compound, symmetry, functional, energy of formation [eV per atom]
Hg1 O6 Sr1 Ti2, "Ama2, #40", ML-r²SCANh, -2.8